Machine-learning estimates, not calculations

At the estimated r²SCAN+rVV10 level, Pt(001) on top of SnO2(100) (remark: this method failed a lab check: a work of adhesion's change between two substrates) shows an ideal work of separation of 1.76 J m-2.

At the estimated r²SCAN+rVV10 level, CsCl-type HoRh(110) grown on rhombohedral BaTiO3(11-20) (remark: this method failed a lab check: work of separation) shows an ideal work of separation of 1.97 J m-2.

At the estimated r²SCAN+rVV10 level, Pnma TiSi(001) on C2/c SrSiO3(10-1) (remark: this method failed a lab check: work of separation) shows an ideal work of separation of 1.21 J m-2.

According to estimated r²SCAN+rVV10, cubic Sc3InN(100) grown on tetragonal HfSiS(001) has an ideal work of separation of 1.39 J m-2.